Surrogate-model predictions

## P63/mcm Ti5Si3(10-11) on Cmcm YGe3(010)
ML-estimated r²SCAN+rVV10 results
work of interfacial separation: 3.37 J/m2

## Pm-3m MgPd(100) on Pm-3m Ti3InN(100)
ML-estimated r²SCAN+rVV10 results
work of interfacial separation: 3.14 J/m2

## hexagonal Tc(0001)/cubic CdS(110) interface
ML-estimated r²SCAN+rVV10 results
remark: this method failed a lab check: work of separation
work of interfacial separation: 1.96 J/m2

## Pt(001) on MoB2(01−12) (rhombohedral MoB2 structure)
ML-estimated r²SCAN+rVV10 results
remark: this method has passed no lab check, and failed one on pairs that react
work of separation (WoS): 4.53 J/m2

## TiO2(101) [I4_1/amd]/monoclinic Sc2Si2O7(110) interface
ML-estimated r²SCAN+rVV10 results
work of interfacial separation: 1.19 J/m2

## cubic FeNi3(111)/cubic Nb(110) interface
ML-estimated r²SCAN+rVV10 results
work of interfacial separation: 4.74 J/m2

## cubic LaPt2(100)/rhombohedral Bi(0001) interface
ML-estimated r²SCAN+rVV10 results
work of interfacial separation: 1.57 J/m2

## orthorhombic Si2CN4(100)/tetragonal NiF2(100) interface
ML-estimated r²SCAN+rVV10 results
work of interfacial separation: 1.33 J/m2

## orthorhombic Cu2GeTe3(101)/cubic Xe(111) interface
ML-estimated r²SCAN+rVV10 results
remark: this method failed a lab check: work of separation
work of interfacial separation: 0.19 J/m2

## P-3m1 MgAl2C2(0001) on P63/mmc BN(0001)
ML-estimated r²SCAN+rVV10 results
work of interfacial separation: 0.31 J/m2

## cubic ScAl3(110)/orthorhombic CoGe2(111) interface
ML-estimated r²SCAN+rVV10 results
work of interfacial separation: 2.59 J/m2

## tetragonal IrO2(101)/hexagonal Zr2InN(0001) interface
ML-estimated r²SCAN+rVV10 results
work of interfacial separation: 6.13 J/m2

## I4/mcm Nb5Ge3(110) on Pnma NiGe(001)
ML-estimated r²SCAN+rVV10 results
work of interfacial separation: 3.22 J/m2

## cubic Na(110)/rhombohedral RbTmS2(0001) interface
ML-estimated r²SCAN+rVV10 results
remark: this method failed a lab check: work of separation
work of interfacial separation: 0.21 J/m2

## trigonal TiTe2(0001)/hexagonal Hf2S(10-12) interface
ML-estimated r²SCAN+rVV10 results
work of interfacial separation: 1.95 J/m2

## cubic Cu(100)/orthorhombic BaTiO3(100) interface
ML-estimated r²SCAN+rVV10 results
remark: this method failed a lab check: work of separation
work of interfacial separation: 1.45 J/m2

## Au(001) on ZnO(10−10) (wurtzite structure)
ML-estimated r²SCAN+rVV10 results
remark: this method failed a lab check: a work of adhesion's change between two substrates
work of separation (WoS): 1.28 J/m2

## Al(001) deposited on layered boron nitride-structured BN(0001)
ML-estimated r²SCAN+rVV10 results
remark: this method failed its lab check
work of separation (WoS): 0.3 J/m2

## hexagonal MnAs(10-10)/cubic Nb(110) interface
ML-estimated r²SCAN+rVV10 results
work of interfacial separation: 2.92 J/m2

## tetragonal TiAl(001)/cubic Rh2P(100) interface
ML-estimated r²SCAN+rVV10 results
work of interfacial separation: 6.78 J/m2

## I4/mmm VNi3(112) on P63/mmc Zr(10-10)
ML-estimated r²SCAN+rVV10 results
work of interfacial separation: 4.5 J/m2

## cubic YH2(111)/hexagonal Hf(0001) interface
ML-estimated r²SCAN+rVV10 results
work of interfacial separation: 2.22 J/m2

## tetragonal Hf2Si(001)/trigonal AgScSe2(10-10) interface
ML-estimated r²SCAN+rVV10 results
remark: this method failed a lab check: work of separation
work of interfacial separation: 2.66 J/m2

## cubic SrTl(100)/cubic Si(111) interface
ML-estimated r²SCAN+rVV10 results
remark: this method failed a lab check: work of separation
work of interfacial separation: 2.43 J/m2

## tetragonal Mo2N(100)/cubic LuMg(100) interface
ML-estimated r²SCAN+rVV10 results
work of interfacial separation: 3.04 J/m2

## hexagonal MgB2(10-11)/cubic Nb3Sn(110) interface
ML-estimated r²SCAN+rVV10 results
work of interfacial separation: 3.98 J/m2

## cubic LaPd3(100)/tetragonal TlInSe2(211) interface
ML-estimated r²SCAN+rVV10 results
remark: this method failed a lab check: work of separation
work of interfacial separation: 1.59 J/m2

## hexagonal Zr3Al3C5(0001)/hexagonal Ta5N6(0001) interface
ML-estimated r²SCAN+rVV10 results
work of interfacial separation: 2.8 J/m2

## SiO2(100) [P4_12_12]/tetragonal BaTe2(112) interface
ML-estimated r²SCAN+rVV10 results
work of interfacial separation: 1.82 J/m2

## P6/mmm LaCu2(10-10) on F-43m AlSb(111)B
ML-estimated r²SCAN+rVV10 results
remark: this method failed a lab check: work of separation
work of interfacial separation: 1.97 J/m2

## TiN(001) deposited on Y-terminated YB2(0001)
ML-estimated r²SCAN+rVV10 results
remark: this method has passed no lab check, and failed one on pairs that react
work of separation (WoS): 1.74 J/m2

## cubic Rh(100)/tetragonal Ba3TiS5(001) interface
ML-estimated r²SCAN+rVV10 results
remark: this method failed a lab check: work of separation
work of interfacial separation: 1.65 J/m2